Machine-learning estimates, not calculations

Within surrogate HSE06, the C_O-Cu_i complex in rutile GeO2 is found to have a binding energy of the +7 complex of -1.81 eV. Within estimated HSE06, a nearest-neighbor pair of substitutional La on the Al sublattice and Ga in place of one Al atom in α-Al2O3 (remark: shallow levels aren't counted) is found to have an energy of the +1/0 transition above the valence band top of 0.87 eV. Si at a Hf site beside Ga replacing a Hf atom in HfSiO4 (I41/amd) was studied in estimated HSE06 (remark: shallow levels aren't counted), where its ε(-3/-5) above the valence band maximum equals 7.14 eV. O on N's site next to interstitial Ga in wurtzite GaN was studied in ML-predicted HSE06 (remark: shallow levels aren't counted), where its transition level above valence band (+4/+2) equals 1.2 eV. Substitutional Be on the Sc sublattice next to C in place of one O atom in bixbyite Sc2O3 was studied in surrogate HSE06 (remark: shallow levels aren't counted), where its transition level above valence band (+1/-1) equals 3.84 eV. The Mo_Si substitutional defect immediately neighbouring an extra K atom between lattice sites in 4H-SiC was studied in ML-HSE06, where its binding energy of the pair in charge state +3 equals -0.62 eV. Within ML-estimated HSE06, the Sn_Si-V_O pair in alpha-quartz SiO2 (P3221) (remark: shallow levels aren't counted) is found to have a CBM-referenced depth of ε(-1/-2) of 0.29 eV. The As_Sn-Zn_Sn complex in litharge-type SnO was studied in ML-estimated HSE06 (remark: shallow levels aren't counted), where its energy of the 0/-1 transition below the conduction band bottom equals 0.29 eV. P on O's site next to interstitial N in beta-Ga2O3 (C2/m) was studied in surrogate HSE06 (remark: shallow levels aren't counted), where its transition level above valence band (+2/0) equals 2.54 eV. A nearest-neighbor pair of a K_i interstitial and tantalum on the tungsten site in 2H-WSe2 was studied in estimated HSE06, where its pair binding energy at total charge 0 equals 0.4 eV. The nearest-neighbour configuration of the N_Ge substitutional defect and substitutional H on the Ge site in α-Ge was studied in estimated HSE06, where its binding energy (positive if they attract) (Fermi level at the conduction band's bottom) equals 0.24 eV. Within surrogate HSE06, the Si_Hf-W_Hf complex in polar orthorhombic HfO2 is found to have an association energy for Si_Hf(-2) + W_Hf(-1) → Si_Hf–W_Hf(-3) of 0.04 eV. Vanadium diffusing interstitially in cuprite Cu2O (q = +3) was studied in ML-predicted r2SCAN, where its migration barrier equals 0.71 eV. The nearest-neighbour configuration of a single Cu interstitial and Al substituting for Y in bixbyite Y2O3 was studied in ML-predicted HSE06, where its binding energy of the pair in charge state +3 equals 0.68 eV. Substitutional Be on the Mg site adjacent to Sn occupying one Mg site in rock-salt MgO was studied in ML-estimated HSE06, where its association energy for Be_Mg(-1) + Sn_Mg(-1) → Be_Mg–Sn_Mg(-2) equals 0.97 eV. Within surrogate r2SCAN, mobile interstitial N carrying total charge -1 in zinc-blende InP is found to have a diffusion barrier of 1.55 eV. A complex of zinc substituting for zirconium and a cobalt interstitial in ZrSiO4 (I41/amd) was studied in ML-HSE06 (remark: shallow levels aren't counted), where its distance of the +1/0 level below the conduction band equals 4.86 eV. A complex of interstitial Be and interstitial H in monoclinic ZrO2 was studied in ML-estimated HSE06, where its binding energy, neutral complex from neutral partners equals 1.81 eV. Within ML-predicted HSE06, a complex of iodine in place of one nitrogen atom and tin substituting for silicon in beta-Si3N4 (P63/m) is found to have a binding energy (positive if they attract) (I_N(+2) + Sn_Si(0) → I_N–Sn_Si(+2)) of 0.07 eV. Within ML-predicted HSE06, an Y atom occupying a Zn site beside Li at a Zn site in zinc-blende ZnS is found to have a neutral complex dissociation energy of 3.78 eV. A single Te atom replacing As paired with Se at a site normally held by As at nearest-neighbour distance in CuAu-I ordered InGaAs2 (an ordered alloy) was studied in ML-predicted HSE06, where its binding energy (positive if they attract) (between neutral defects) equals -0.29 eV. The Fe_Zn-Sb_Zn complex in wurtzite ZnO was studied in estimated HSE06, where its stabilization energy of the pair in Fe_Zn(+1) + Sb_Zn(+1) → Fe_Zn–Sb_Zn(+2) equals 0.03 eV. Within ML-predicted HSE06, one P atom in place of a host C atom paired with the O_i defect at nearest-neighbour distance in diamond (remark: shallow levels aren't counted) is found to have a transition level above valence band (+1/-1) of 2.57 eV. Within surrogate HSE06, substitutional Cl on the As site and Ti occupying one Ga site side by side in zinc-blende GaAs is found to have an equilibrium binding energy at mid-gap of 0.38 eV.